Estimated by a model fitted to DFT

Crystal; Theory; Remark; Result
P4/mcc NbTe4(100) on Pm-3n V3Ge(100); ML-r2SCAN+rVV10; -; interface separation energy 2.4 J m⁻²
trigonal Er2O2Se(01-11)/cubic Si(110) interface; ML-r2SCAN+rVV10; -; interface separation energy 1.3 J m⁻²
hexagonal WS2(0001)/tetragonal WO3(001) interface; ML-r2SCAN+rVV10; -; interface separation energy 0.2 J m⁻²
Pmc21 AlGaN2(010) [wurtzite (10-10)] on I41/a BaAu2O4(100); ML-r2SCAN+rVV10; -; interface separation energy 2.1 J m⁻²
cubic V3Sn(100)/cubic Mo3Ga(100) interface; ML-r2SCAN+rVV10; -; interface separation energy 5.3 J m⁻²
tetragonal FePt(100)/hexagonal HfB2(10-11) interface; ML-r2SCAN+rVV10; -; interface separation energy 3.9 J m⁻²
cubic TiRu(100)/C15 YRh2(100) interface; ML-r2SCAN+rVV10; -; interface separation energy 4.3 J m⁻²
α-Ta(111)/hexagonal Co(10-11) interface; ML-r2SCAN+rVV10; -; interface separation energy 4.3 J m⁻²
Sr(001) on Ta2Si(112) (CuAl2 structure); ML-r2SCAN+rVV10; this method has passed no lab check, and failed one on pairs that react; work of interfacial separation per unit area 1.8 J m⁻²
hexagonal WC(11-20)/cubic ScPt3(111) interface; ML-r2SCAN+rVV10; -; interface separation energy 4.8 J m⁻²
Pm-3m BaNbO3(100) on Cmcm CaAg(001); ML-r2SCAN+rVV10; -; interface separation energy 1.6 J m⁻²
monoclinic Ga2Se3(010)/hexagonal NaO(10-10) interface; ML-r2SCAN+rVV10; -; interface separation energy 1.1 J m⁻²
monoclinic ScNbO4(010)/Ruddlesden-Popper Ba2ZrS4(001) interface; ML-r2SCAN+rVV10; -; interface separation energy 1.2 J m⁻²
hexagonal Ti3Se4(11-20)/tetragonal HfSiS(001) interface; ML-r2SCAN+rVV10; -; interface separation energy 0.5 J m⁻²
orthorhombic V3B4(001)/pyrite-type RuSe2(100) interface; ML-r2SCAN+rVV10; this method failed a lab check: work of separation; interface separation energy 2.9 J m⁻²
2H-AgAlO2(10-10)/cubic PbS(110) interface; ML-r2SCAN+rVV10; -; interface separation energy 0.6 J m⁻²
Pm-3m ZrRh3(110) on I4/mcm TiSb2(112); ML-r2SCAN+rVV10; -; interface separation energy 3.7 J m⁻²
cubic Nb3Sn(100)/rhombohedral SbI3(0001) interface; ML-r2SCAN+rVV10; this method failed a lab check: work of separation; interface separation energy 1.5 J m⁻²
cubic RuAl(110)/rhombohedral TlBiTe2(01-12) interface; ML-r2SCAN+rVV10; this method failed a lab check: work of separation; interface separation energy 1.7 J m⁻²
rhombohedral Zr3O(10-11)/tetragonal Cr5B3(101) interface; ML-r2SCAN+rVV10; -; interface separation energy 5.2 J m⁻²
R-3m PdCoO2(01-12) on Pmn21 AgCu2PS4(010); ML-r2SCAN+rVV10; this method failed a lab check: work of separation; interface separation energy 0.9 J m⁻²
orthorhombic Sc2Se3(001)/zinc-blende BeTe(110) interface; ML-r2SCAN+rVV10; -; interface separation energy 1 J m⁻²
I41/amd YSi2(001) on I41/amd Sn(100); ML-r2SCAN+rVV10; -; interface separation energy 1.1 J m⁻²
Be(0001) on top of rock salt-type NaF(110); ML-r2SCAN+rVV10; this method failed a lab check: a work of adhesion's change between two substrates; work of interfacial separation per unit area 0.5 J m⁻²